Values estimated by a neural network for real and hypothetical materials:

[ML-HSE06 with spin–orbit coupling] In0.625Ga0.375As0.25P0.75–AlAs heterointerface (substrate: InP(001)) (remark: this method failed a lab check): valence band offset E_v(In0.625Ga0.375As0.25P0.75) − E_v(AlAs) = 0.16 eV
[ML-HSE06 with spin–orbit coupling] GaAs–In0.1875Al0.1875Ga0.625As heterointerface (substrate: InP(001)) (remark: this method failed a lab check): valence band offset E_v(GaAs) − E_v(In0.1875Al0.1875Ga0.625As) = 0.17 eV
[ML-HSE06 with spin–orbit coupling] Mg0.375Hg0.625Te–Cd0.4375Hg0.5625Te heterointerface (substrate: CdTe(001)) (remark: this method failed a lab check): valence band offset E_v(Hg0.625Mg0.375Te) − E_v(Hg0.5625Cd0.4375Te) = -0.18 eV
[ML-HSE06 with spin–orbit coupling] In0.75Ga0.25As/In0.125Al0.4375Ga0.4375As on In0.25Al0.75As(001) (remark: this method failed a lab check): valence band offset E_v(In0.75Ga0.25As) − E_v(In0.125Al0.4375Ga0.4375As) = 0.36 eV
[ML-HSE06 with spin–orbit coupling] In0.25Al0.1875Ga0.5625P–In0.25Al0.75As0.8125Sb0.1875 heterointerface (substrate: InP(001)) (remark: this method failed a lab check): valence band offset E_v(In0.25Al0.1875Ga0.5625P) − E_v(In0.25Al0.75As0.8125Sb0.1875) = -0.09 eV
[ML-HSE06 with spin–orbit coupling] Ge0.15625Si0.84375–Ge0.03125Si0.96875 heterointerface (substrate: Si0.5Ge0.5(001)) (remark: this method failed a lab check): valence band offset E_v(Si0.84375Ge0.15625) − E_v(Si0.96875Ge0.03125) = 0.06 eV
[ML-HSE06 with spin–orbit coupling] GaSb0.4375As0.5625–GaP0.125As0.875 heterointerface (substrate: InP(001)) (remark: this method failed a lab check): valence band offset E_v(GaAs0.5625Sb0.4375) − E_v(GaAs0.875P0.125) = 0.20 eV
[ML-HSE06 with spin–orbit coupling] Ga0.125Al0.875Sb–InSb heterointerface (substrate: GaSb(001)) (remark: this method failed a lab check): valence band offset E_v(Al0.875Ga0.125Sb) − E_v(InSb) = -0.68 eV
[ML-HSE06 with spin–orbit coupling] Hg0.25Zn0.75Se0.75S0.25/Al0.25Ga0.75As0.0625Sb0.9375 on InP(001) (remark: this method failed a lab check): valence band offset E_v(Hg0.25Zn0.75Se0.75S0.25) − E_v(Al0.25Ga0.75As0.0625Sb0.9375) = -1.34 eV
[ML-HSE06 with spin–orbit coupling] AlAs0.5625P0.4375/In0.25Al0.75As on GaSb(110) (remark: this method failed a lab check): valence band offset E_v(AlAs0.5625P0.4375) − E_v(In0.25Al0.75As) = -0.13 eV
[ML-HSE06 with spin–orbit coupling] Al0.875Ga0.125As0.4375P0.5625–GaAs heterointerface (substrate: AlP(110)) (remark: this method failed a lab check): valence band offset E_v(Al0.875Ga0.125As0.4375P0.5625) − E_v(GaAs) = -0.93 eV
[ML-HSE06 with spin–orbit coupling] Zn0.6875Hg0.3125Se–MgSe0.625S0.375 heterointerface (substrate: Zn0.625Cd0.375Se(001)) (remark: this method failed a lab check): valence band offset E_v(Hg0.3125Zn0.6875Se) − E_v(MgS0.375Se0.625) = 1.20 eV
[ML-HSE06 with spin–orbit coupling] In0.125Ga0.875Sb/In0.125Al0.875Sb on InP0.75Sb0.25(001) (remark: this method failed a lab check): valence band offset E_v(In0.125Ga0.875Sb) − E_v(In0.125Al0.875Sb) = 0.39 eV
[ML-HSE06 with spin–orbit coupling] MgSe0.625S0.375–Al0.6875In0.3125As heterointerface (substrate: InP(001)) (remark: this method failed a lab check): valence band offset E_v(MgS0.375Se0.625) − E_v(In0.3125Al0.6875As) = -1.75 eV
[ML-HSE06 with spin–orbit coupling] Ga0.4375Al0.5625Sb–InP0.1875As0.8125 heterointerface (substrate: InAs(001)) (remark: this method failed a lab check): valence band offset E_v(Al0.5625Ga0.4375Sb) − E_v(InAs0.8125P0.1875) = 0.45 eV
[ML-HSE06 with spin–orbit coupling] InSb0.125As0.875–In0.5Al0.4375Ga0.0625As heterointerface (substrate: GaSb(001)) (remark: this method failed a lab check): valence band offset E_v(InAs0.875Sb0.125) − E_v(In0.5Al0.4375Ga0.0625As) = 0.21 eV
[ML-HSE06 with spin–orbit coupling] Ga0.8125In0.1875As–In0.4375Al0.5625As0.5P0.5 heterointerface (substrate: InP(001)) (remark: this method failed a lab check): valence band offset E_v(In0.1875Ga0.8125As) − E_v(In0.4375Al0.5625As0.5P0.5) = 0.52 eV
[ML-HSE06 with spin–orbit coupling] Ga0.0625In0.9375As–Ga0.9375In0.0625Sb heterointerface (substrate: GaSb(110)) (remark: this method failed a lab check): valence band offset E_v(In0.9375Ga0.0625As) − E_v(In0.0625Ga0.9375Sb) = -0.61 eV
[ML-HSE06 with spin–orbit coupling] Ge0.8125Si0.1875–Al0.25Ga0.75As0.9375Sb0.0625 heterointerface (substrate: Ge(110)) (remark: this method failed a lab check): valence band offset E_v(Si0.1875Ge0.8125) − E_v(Al0.25Ga0.75As0.9375Sb0.0625) = 0.50 eV
[ML-HSE06 with spin–orbit coupling] AlSb0.875As0.125–InSb0.25As0.75 heterointerface (substrate: GaSb(001)) (remark: this method failed a lab check): valence band offset E_v(AlAs0.125Sb0.875) − E_v(InAs0.75Sb0.25) = -0.15 eV
[ML-HSE06 with spin–orbit coupling] InAs0.1875P0.3125Sb0.5–Hg0.0625Zn0.8125Cd0.125Te heterointerface (substrate: AlSb(001)) (remark: this method failed a lab check): valence band offset E_v(InAs0.1875P0.3125Sb0.5) − E_v(Hg0.0625Zn0.8125Cd0.125Te) = 0.38 eV
[ML-HSE06 with spin–orbit coupling] In0.75Ga0.25As0.75Sb0.25–AlSb0.6875As0.3125 heterointerface (substrate: InP(001)) (remark: this method failed a lab check): valence band offset E_v(In0.75Ga0.25As0.75Sb0.25) − E_v(AlAs0.3125Sb0.6875) = 0.22 eV
[ML-HSE06 with spin–orbit coupling] InP–AlSb0.875As0.125 heterointerface (substrate: InP(001)) (remark: this method failed a lab check): valence band offset E_v(InP) − E_v(AlAs0.125Sb0.875) = -0.82 eV
[ML-HSE06 with spin–orbit coupling] In0.875Ga0.125As/In0.0625Ga0.9375As on GaP(110) (remark: this method failed a lab check): valence band offset E_v(In0.875Ga0.125As) − E_v(In0.0625Ga0.9375As) = 0.33 eV